Estimates, from a fitted model

# ML-estimated hardness H [gigapascals]; ML-estimated Debye θ [K]
Ce3N4 | 10.4 374
Cd2As | 1.31 185
Bi1.8Sb0.2Pt | 4.81 198
ErHfB4 | 15.0 655
Zr0.9785Rh0.0515Se2 | 1.78 216
Gd6MgZn7Fe2Ge4 | 5.1 290
Mg4Fe3Sb5 | 2.59 274
P21/c BaIr2P3 | 7.7 284
Cm Tl2CdGeTeSe3 | 1.17 142
PrO3 | 5.7 348
P-1 C7N8 | 12.5 684
SmBi2S2 | 1.39 177
PbSn0.12Ti0.88O3 | 4.71 311
Nb0.86Co2.14 | 12.3 436
Fe2MoCo4 | 4.35 440
Tm2NiH6 | 4.93 400